Surrogate-model predictions

Within ML-predicted r2SCAN+rVV10, the Ba3GeO(010) [Pnma]/TbN(100) [Fm-3m] interface is found to have a work of interfacial separation of 0.77 J m⁻².
Within ML-predicted r2SCAN+rVV10, the AlSb(110) [F-43m]/DyCl3(001) [Cmcm] interface is found to have a work of interfacial separation of 0.3 J m⁻².
the NbPd3(001) [I4/mmm]/Sr2Nb2O7(010) [Cmc2_1] interface was studied in ML-predicted r2SCAN+rVV10 (remark: this method failed a lab check: work of separation), where its work of interfacial separation equals 1.82 J m⁻².
Pmmn RuB2(100) on Pnma ZrPtGe(001) was studied in ML-predicted r2SCAN+rVV10, where its work of interfacial separation equals 3.81 J m⁻².
Within ML-predicted r2SCAN+rVV10, the AgGaSe2(103) [I-42d]/4H SiC(10-10) interface is found to have a work of interfacial separation of 2.22 J m⁻².
the Ta2Si(112) (CuAl2 structure)/Mo(110) interface was studied in ML-predicted r2SCAN+rVV10 (remark: this method has passed no lab check, and failed one on pairs that react), where its work of separation (WoS) equals 4.6 J m⁻².
Co(0001) on Si3N4(10−10) (α-silicon nitride structure) was studied in ML-predicted r2SCAN+rVV10 (remark: this method failed its lab check), where its work of separation (WoS) equals 2.48 J m⁻².
Within ML-predicted r2SCAN+rVV10, the TaC(100) [Fm-3m]/LiTl(100) [Pm-3m] interface is found to have a work of interfacial separation of 1.44 J m⁻².
Im-3m Ta(110) on P-3m1 SiTe2(0001) was studied in ML-predicted r2SCAN+rVV10, where its work of interfacial separation equals 2.96 J m⁻².
Within ML-predicted r2SCAN+rVV10, the Ti5Te4(110) [I4/m]/MgSc2S4(110) [Fd-3m] interface (remark: this method failed a lab check: work of separation) is found to have a work of interfacial separation of 0.46 J m⁻².
Within ML-predicted r2SCAN+rVV10, the ZnSnP2(100) [I-42d]/Sr2TiO4(001) [I4/mmm] interface is found to have a work of interfacial separation of 0.32 J m⁻².
Within ML-predicted r2SCAN+rVV10, the Pt2Si(112) [I4/mmm]/Hf(0001) [P6_3/mmc] interface is found to have a work of interfacial separation of 4.66 J m⁻².